Estimates, from a fitted model

# ML-estimated Debye temperature [K]; ML-estimated thermal conductivity [W/(m K)]; ML-estimated melting point [kelvins]; ML-estimated highest optical phonon frequency [cm^-1]; ML-estimated formation enthalpy [eV/atom]
SrAlFe$_{1.08}$Co$_{0.92}$, 280 9.1 1148 354 -0.14
Mn0.94Ti0.06, 450 5.6 1526 354 -0.08
LaFeSn3, 230 11.0 1235 223 -0.45
SrB$_{0.8}$Al$_{0.2}$Ge, 320 12.2 1435 686 -0.50
W$_{6}$Ni$_{6}$N, 410 10.4 1936 475 -0.12
V$_{6}$LuGe$_{6}$, 500 5.01 1793 353 -0.44
LuBCu$_{4}$, 320 34.5 1323 519 -0.24
CrSmS, 320 3.45 1930 303 -1.3
DySnPt2 (Fm-3m), 230 17.8 1902 185 -1.0
NbVSe5, 220 1.43 1145 359 -0.71
Eu3Co5O12, 440 5.7 1834 703 -2.2
YLa$_{3}$O$_{3}$, 270 7.8 1877 428 -2.7
ZnCaC$_{2}$N$_{4}$, 370 3.97 1211 2127 -0.50
Ca0.5Sr0.5Pd3P, 230 14.6 1440 340 -0.8
Hf$_{2.3}$Fe$_{2.7}$P, 360 6.0 1979 384 -0.65
BiOS$_{2}$Y (No. 129), 240 2.02 1472 487 -1.8